1. monoclinic InZr₂GeN₅ (P2/c): ML-r2SCAN predicted energy gap 1.60 eV